Neither calculated nor measured, every value below is a machine-learned model's estimate of what the named method would find. Some random noise has been added.

The neutral-state binding energy obtained with ML-predicted HSE06 for a defect pair in hexagonal La2O3 with Cu at an interstitial site next to one Sr atom in place of a host La atom is 4.58 eV.
Here the defect-defect binding energy for a defect pair in cuprite Cu2O with the V_O defect next to substitutional S on the O site (remark: all defects neutral) is given by ML-predicted HSE06 as 0.14 eV.
In the ML-predicted HSE06 description of the nearest-neighbour configuration of an extra Cu atom between lattice sites and Ni on the Al sublattice in zinc-blende AlAs, the pair dissociation energy (energy needed to split the neutral pair into isolated neutral defects) is about 0.98 eV.
The pair binding energy for the 1NN complex of one F atom in place of a host C atom with W at a site normally held by Si in SiC (F-43m) (remark: all defects neutral), according to ML-predicted HSE06, is about 1.99 eV.
Going by ML-predicted HSE06, the defect-defect binding energy for the nearest-neighbour configuration of the O vacancy and Nb at an interstitial site in rutile SnO2 (remark: all defects neutral) should be 1.3 eV.
Here the neutral binding energy (referenced to the two isolated neutral defects, positive if pairing is favoured) for bulk 2H-WSe2 containing a vacancy left by a missing W atom and the Si-on-W substitution as nearest neighbours is given by ML-predicted HSE06 as 0.7 eV.
The ML-predicted HSE06 prediction for the neutral binding energy (referenced to the two isolated neutral defects, positive if pairing is favoured) of Cr at a site normally held by Ce in the first coordination shell of substitutional Se on the O site in CeO2 is 2.6 eV.
With ML-predicted HSE06, the neutral complex binding energy for substitutional W on the Si site in the first coordination shell of substitutional Ni on the Si site in ZrSiO4 (I41/amd) is 2.6 eV.
For the binding energy (cost of moving the two defects far apart, all species neutral) for substitutional F on the As site and Ta substituting for Ga in adjacent positions in the GaAs lattice, the ML-predicted HSE06 value is about 0.6 eV.
For the defect binding energy (pair and separate parts all uncharged, positive means bound) for a defect pair in WSe2 (P63/mmc) with a single Ni interstitial next to an interstitial Li atom, the ML-predicted HSE06 value is 1.0 eV.
System: a pair of adjacent defects in zinc-blende InP comprising interstitial O and the F_P substitutional defect; functional: ML-predicted HSE06; binding energy (drop in energy from two distant neutral defects to one neutral pair): about 2.5 eV.
For the neutral binding energy (referenced to the two isolated neutral defects, positive if pairing is favoured) of an extra Ta atom between lattice sites immediately neighbouring interstitial N in 3C-SiC, ML-predicted HSE06 yields 2.1 eV.
The ML-predicted HSE06 result for the defect-defect binding energy of Zn at an interstitial site directly beside one Cr atom in an interstitial position in Hf0.5Zr0.5O2 in hafnia's polar orthorhombic form, with Hf and Zr in alternate (001) planes (remark: all defects neutral) is 0.25 eV.
Note on the B_i defect trapped at the V_O defect in CeO2: defect binding energy (pair and separate parts all uncharged, positive means bound) with ML-predicted HSE06 is about -0.67 eV.
[ML-predicted HSE06] The complex binding energy (sum of the two neutral formation energies minus that of the neutral pair) for substitutional Sr on the Sn site and an interstitial Na atom in adjacent positions in the SnO (P4/nmm) lattice is 1.1 eV.
For the pair binding energy (neutral charge states, negative if unbound) of CdTe containing the H_Te substitutional defect and the Br-on-Te substitution as nearest neighbours, ML-predicted HSE06 yields 0.6 eV.
Property: binding energy (separated minus paired, all defects neutral); system: Pt substituting for Sc adjacent to Cl on the O sublattice in Sc2O3 (Ia-3); ML-predicted HSE06 value: 1.4 eV.
